Estimates, from a fitted model

ML-estimated band gap energy [eV]:
Dy1.9Ga0.1O3 | 5.31
GeH6CN3Cl3 | 4.54
Hg5In2SrSe9 | 1.35
Pr1.6Sc0.4Ir2O7 [Fd-3m] | 0.05
Tl3Mn2Sb3O14 | 1.98
Hg3Zr2Rb2S8 | 2.42
HfCoSc2O6 | 3.01
CeKSbSe4 | 1.27
LiBiCuO4 | 1.58
Rh6Bi4Cu3Se6S12 | 0.53
Sr3P2 | 1.38
MoS1.74Se0.26 | 1.83
HgGa2B2S7 | 3.09
Al0.6B0.4P | 2.19
Mg0.62Co0.38SiN2 | 3.39
S3Ge0.2Si0.8 | 2.82
NbLa2LiO6 | 4.02
InTb4SbS9 | 2.06
SnMn3O8 | 1.57
Rb2KNdCl6 | 6.19
Rb2OsNCl5 | 1.83
FeCl3O9 [P63] | 2.92
SnIn2Na2S6 | 2.65
Hg2GeS4 [Pnma] | 2.22